Machine-learning estimates, not calculations

ML-r²SCAN+rVV10 run on tetragonal TiAl3 (101)/orthorhombic BiTi8O7 (010) interface finished: work of separation = 2 J/m²
ML-r²SCAN+rVV10 run on orthorhombic Gd3NbO7 (100)/rhombohedral MgCN2 (11-20) interface finished: work of separation = 1.39 J/m²
ML-r²SCAN+rVV10 run on I-42d CuInTe2(110) on P63mc CdSe(11-20) finished: work of separation = 0.26 J/m²
ML-r²SCAN+rVV10 run on I4/mmm TaNi2(110) on Fm-3m Pt(111) finished: work of separation = 5.1 J/m²
ML-r²SCAN+rVV10 run on rock-salt NdSb (100)/rhombohedral Ca2AsI (10-14) interface (remark: this method failed a lab check: work of separation) finished: work of separation = 0.92 J/m²
ML-r²SCAN+rVV10 run on orthorhombic SiS2 (010)/rhombohedral RbLuO2 (0001) interface finished: work of separation = 0.19 J/m²
ML-r²SCAN+rVV10 run on fcc Ag (110)/hexagonal La10Si8O3 (10-10) interface finished: work of separation = 1.89 J/m²
ML-r²SCAN+rVV10 run on monoclinic Ir4Si5 (10-1)/tetragonal HfO2 (101) interface (remark: this method failed a lab check: work of separation) finished: work of separation = 1.43 J/m²
ML-r²SCAN+rVV10 run on tetragonal Bi2O2Te (101)/M'-GdTaO4 (010) interface finished: work of separation = 0.43 J/m²
ML-r²SCAN+rVV10 run on orthorhombic IrGe (001)/tetragonal NbP (101) interface finished: work of separation = 2.98 J/m²
ML-r²SCAN+rVV10 run on trigonal TiTe2 (0001)/cubic CoGa (110) interface finished: work of separation = 0.85 J/m²
ML-r²SCAN+rVV10 run on P-31c Ti3O(0001) on Cmcm YGe(010) finished: work of separation = 3.22 J/m²
ML-r²SCAN+rVV10 run on cubic InP (110)/α-Ge3N4 (10-10) interface finished: work of separation = 1.65 J/m²
ML-r²SCAN+rVV10 run on marcasite-type NiSb2 (101)/cubic AuZn (100) interface finished: work of separation = 1.88 J/m²
ML-r²SCAN+rVV10 run on cubic CsPbBr3 (110)/half-Heusler LiZnN (100) interface finished: work of separation = 0.45 J/m²
ML-r²SCAN+rVV10 run on rhombohedral InSe (0001)/rhombohedral Sr2NBr (0001) interface finished: work of separation = 0.16 J/m²